Calculated results with some random noise added

Q: What does approximate HSE06 give for Al on the Si site next to Ti in place of one Si atom in beta-Si3N4 (P63/m)?
A: The energy gain upon Al_Si(0) + Ti_Si(0) → Al_Si–Ti_Si(0) is 0.31 eV.

Q: What does approximate HSE06 give for one La atom in place of a host Zr atom and Ta on the Hf sublattice side by side in HfZrO4 (Pc) (an ordered alloy)?
A: The location of ε(+1/0) above the valence band edge is 0.45 eV.

Q: What does approximate HSE06 give for a missing Ga atom next to an extra, interstitial F atom in wurtzite GaN (remark: v_Ga–F_i(0) can rearrange into a lower defect; v_Ga–F_i can rearrange into a lower defect)?
A: The E(0/-1) − E_VBM is 1.52 eV.

Q: What does approximate r2SCAN give for interstitial Sb with charge -1 in α-quartz SiO2 (remark: r2SCAN's barrier changed by +0.34 eV from the smaller supercell to the larger, so it may not be converged in the cell's size; The lowest form's or the saddle's largest moves, in the smaller cell and then in HSE06, add up to over 0.8 Å, so HSE06's value is less sure)?
A: The diffusion barrier (along [0 0 1]) is 0.29 eV.

Q: What does approximate HSE06 give for N on the O sublattice next to a vacancy left by a missing Ga atom in InGaZnO4 (P2/m) (an ordered alloy) (remark: the host may rearrange around N_O–v_Ga(+1); the host may rearrange around v_Ga(0); v_Ga can rearrange into a lower defect)?
A: The pair binding energy (N_O(+1) + v_Ga(0) → N_O–v_Ga(+1)) is 5.07 eV.

Q: What does approximate r2SCAN give for Li interstitial in charge state +1 in HfO2 (P21/c) (monoclinic)?
A: The long-range migration barrier (within the (1 0 0) plane) is 1.48 eV.

Task: estimate the approximate HSE06 result for a S_O substitution next to Ti on the Ga site in β-Ga2O3 (C2/m) (remark: S_O–Ti_Ga(+5) may not be converged).
Answer: energy of the +5/+3 transition below the conduction band bottom 3.37 eV

Task: estimate the approximate HSE06 result for a Sr_Zr substitution beside Ge substituting for Zr in monoclinic ZrO2 (remark: the host may rearrange around Ge_Zr–Sr_Zr(0)).
Answer: energy of the 0/-2 transition above the valence band top 1.26 eV

Q: What does approximate r2SCAN give for mobile interstitial Ni carrying total charge 0 in orthorhombic Si2N2O?
A: The migration enthalpy (along [0 0 1]) is 0.71 eV.

Q: What does approximate HSE06 give for Co_i, q = +1 in hexagonal La2O3 (unpaired electrons: 2)?
A: The hopping barrier for long-range diffusion (within the (0 0 1) plane) is 0.76 eV.

Task: estimate the approximate HSE06 result for B on Si's site next to In on Si's site in diamond cubic Si (Fd-3m).
Answer: neutral-state association energy 0.61 eV

Q: What does approximate HSE06 give for N occupying one O site directly beside an extra H atom between lattice sites in rutile SnO2 (P42/mnm)?
A: The thermodynamic +2/+1 level above the valence band is 1.01 eV.

Q: What does approximate HSE06 give for Sn in place of one Ge atom beside As replacing a Si atom in SiGe, ordered as zinc blende (the real alloy is random) (remark: As_Si–Sn_Ge(+1) can rearrange into a lower defect; Sn_Ge(0) can rearrange into a lower defect)?
A: The neutral complex dissociation energy is 0.5 eV.

Task: estimate the approximate HSE06 result for B on Si's site next to interstitial C in 4H-SiC (P63mc).
Answer: 0/-1 level below the conduction band minimum 0.45 eV

Q: What does approximate HSE06 give for an extra, interstitial H atom beside Mg replacing an Al atom in α-Al2O3?
A: The binding energy (positive if they attract) (Fermi level at mid-gap) is 0.66 eV.

Q: What does approximate HSE06 give for the O_C substitutional defect in the first coordination shell of N on the C sublattice in diamond?
A: The binding energy when E_F lies at the valence band's top is 0.32 eV.

Q: What does approximate HSE06 give for the Be_Al-Be_Al complex in wurtzite AlN (P63mc)?
A: The binding energy for Be_Al(-1) + Be_Al(-1) → Be_Al–Be_Al(-2) is -0.55 eV.

Task: estimate the approximate HSE06 result for Te on As's site next to a vacancy of As in zinc-blende GaAs (remark: Te_As–v_As can rearrange into a lower defect; v_As can rearrange into a lower defect).
Answer: binding energy of the complex formed via Te_As(+1) + v_As(+1) → Te_As–v_As(+2) 0.05 eV

Q: What does approximate HSE06 give for a single As atom replacing Ge with an empty Ge lattice site as its nearest neighbour in germanium?
A: The location of ε(0/-1) above the valence band edge is 0.46 eV.

Q: What does approximate HSE06 give for Ta occupying one Mo site paired with F substituting for S at nearest-neighbour distance in bulk 2H-MoS2?
A: The transition level below conduction band (0/-1) is -0.53 eV.

Q: What does approximate HSE06 give for Mg on B's site next to a vacancy of N in cubic BN (remark: v_N can rearrange into a lower defect)?
A: The pair binding energy (Mg_B(0) + v_N(+2) → Mg_B–v_N(+2)) is 3.52 eV.

Task: estimate the approximate r2SCAN result for vanadium hopping between interstitial positions in wurtzite BeO (P6_3mc) (q=+2, unpaired electrons: 3).
Answer: migration energy barrier E_m parallel to the (0 0 1) plane 1.36 eV

Q: What does approximate HSE06 give for Be in place of one B atom paired with a Si_B substitution in cubic BAs (F-43m)?
A: The binding energy in the neutral charge state is 2.21 eV.

Task: estimate the approximate HSE06 result for Zn occupying one In site in the first coordination shell of Sn at a site normally held by In in zinc-blende InP.
Answer: binding energy of the pair in charge state 0 0.15 eV

Q: What does approximate HSE06 give for the first-neighbour pair formed by a single Ca atom replacing La and Si on the Al sublattice in rhombohedral LaAlO3?
A: The binding energy of the neutral pair is 5.01 eV.

Task: estimate the approximate HSE06 result for a complex of substitutional Mg on the Cu sublattice and a N atom occupying an O site in Cu2O (Pn-3m) (remark: Mg_Cu–N_O(+1) has rearranged away from the named sites).
Answer: Fermi-level-dependent binding energy at the valence band's top 0.41 eV

Task: estimate the approximate r2SCAN result for the +1 state of Ga on interstitial sites in AlAs (F-43m) (zinc-blende).
Answer: hopping barrier for long-range diffusion (in all three dimensions) 1.68 eV

Q: What does approximate r2SCAN give for interstitial Co atoms in the +1 charge state in zinc-blende GaP (unpaired electrons: 2)?
A: The diffusion barrier (in all three dimensions) is 0.51 eV.

Task: estimate the approximate r2SCAN result for Sn_i(+4) in MgO (Fm-3m) (rock-salt).
Answer: migration energy (in all three dimensions) 3.52 eV

Q: What does approximate HSE06 give for Si on Ge's site next to interstitial H in rutile GeO2?
A: The binding energy for E_F pinned at the conduction band's bottom is 0.26 eV.

Task: estimate the approximate HSE06 result for Zr at a site normally held by Y as a nearest neighbour of a vacant Y site in cubic Y2O3 (Ia-3).
Answer: binding energy in the neutral charge state 3.35 eV

Task: estimate the approximate HSE06 result for the Al_Si-La_Hf pair in hafnon, HfSiO4 (remark: Al_Si–La_Hf can rearrange into a lower defect).
Answer: ε(-1/-2) − E_V 0.84 eV